Estimates for ideal, clean interfaces

We ran surrogate r2SCAN+rVV10 on rhombohedral B(01-12) with a cubic K2SnCl6(100) overlayer and found that its work of separation is 0.6 J/m2. We ran surrogate r2SCAN+rVV10 on Pd(001) on TaN(110) (rock salt structure) (remark: this method has passed no lab check, and failed one on pairs that react) and found that its work of separation is 4.1 J/m2. When zinc-blende BN(111)A with a cubic Laves phase YRh2(111) overlayer is calculated with surrogate r2SCAN+rVV10 (remark: this method failed a lab check: work of separation), the work of separation is 3.5 J/m2. We ran surrogate r2SCAN+rVV10 on cubic BeS(100) with a tetragonal Zr3GeO8(001) overlayer and found that its work of separation is 2 J/m2. When cubic SrPd2(110) with a hexagonal CuS(0001) overlayer is calculated with surrogate r2SCAN+rVV10, the work of separation is 2 J/m2. When P63mc MoN(11-20) on Cmc21 Zn2PN3(100) is calculated with surrogate r2SCAN+rVV10 (remark: this method failed a lab check: work of separation), the work of separation is 2.2 J/m2. We ran surrogate r2SCAN+rVV10 on cubic YP(100) with a hexagonal Ta3AlC2(0001) overlayer and found that its work of separation is 2.7 J/m2. When Mn5Si3-type Y5Si3(0001) with a trigonal Ti3O(0001) overlayer is calculated with surrogate r2SCAN+rVV10, the work of separation is 3.1 J/m2. We ran surrogate r2SCAN+rVV10 on monoclinic LaTaO4(001) with a cubic ZrRu(110) overlayer (remark: this method failed a lab check: work of separation) and found that its work of separation is 1.6 J/m2. We ran surrogate r2SCAN+rVV10 on Cmcm Fe3Al2Si4(010) on R-3m AgScO2(0001) (remark: this method failed a lab check: work of separation) and found that its work of separation is 2.8 J/m2. We ran surrogate r2SCAN+rVV10 on trigonal CaMg2Sb2(0001) with a cubic HfC(100) overlayer (remark: this method failed a lab check: work of separation) and found that its work of separation is 0.9 J/m2. We ran surrogate r2SCAN+rVV10 on hexagonal Pt2Ge(10-10) with a NaCl-type PaN(100) overlayer and found that its work of separation is 3.5 J/m2. We ran surrogate r2SCAN+rVV10 on B3 BeTe(110) with an orthorhombic Nb2B3(010) overlayer (remark: this method failed a lab check: work of separation) and found that its work of separation is 2.1 J/m2. When Cu(111) on TiSi2(111) (C49 structure) is calculated with surrogate r2SCAN+rVV10 (remark: this method has passed no lab check, and failed one on pairs that react), the work of separation is 2.9 J/m2. When Cd(0001) on Ti-ended Ti2AlN(0001) (211 MAX structure) is calculated with surrogate r2SCAN+rVV10 (remark: this method has passed no lab check, and failed one on pairs that react), the work of separation is 3 J/m2. When face-centered cubic Rh(111) with a rhombohedral Bi4Se3(0001) overlayer is calculated with surrogate r2SCAN+rVV10, the work of separation is 1.7 J/m2. We ran surrogate r2SCAN+rVV10 on hexagonal MgTe(10-10) with an orthorhombic Ni2Si(100) overlayer (remark: this method failed a lab check: work of separation) and found that its work of separation is 1.2 J/m2. When cubic Li2Te(110) with a cubic HoTl(110) overlayer is calculated with surrogate r2SCAN+rVV10 (remark: this method failed a lab check: work of separation), the work of separation is 0.8 J/m2. We ran surrogate r2SCAN+rVV10 on Fm-3m Pd(100) on I222 Ag2BaSnS4(010) (remark: this method failed a lab check: work of separation) and found that its work of separation is 1.8 J/m2. We ran surrogate r2SCAN+rVV10 on P42/mnm TiO2(110) on P63/mmc LiNbO2(0001) and found that its work of separation is 1.1 J/m2. When orthorhombic Cu3AsS4(010) with a cubic ScS(100) overlayer is calculated with surrogate r2SCAN+rVV10 (remark: this method failed a lab check: work of separation), the work of separation is 1.5 J/m2. When P6/mmm NbAu2(10-10) on Fm-3m CaO(100) is calculated with surrogate r2SCAN+rVV10 (remark: this method failed a lab check: work of separation), the work of separation is 1.4 J/m2. We ran surrogate r2SCAN+rVV10 on hexagonal Pt2Ge(10-10) with a monoclinic Ta2Se3(10-1) overlayer and found that its work of separation is 1 J/m2. When P-4m2 CdZnTe2(100) [zincblende (110)] on I4/mmm K2UO4(001) is calculated with surrogate r2SCAN+rVV10, the work of separation is 0.2 J/m2.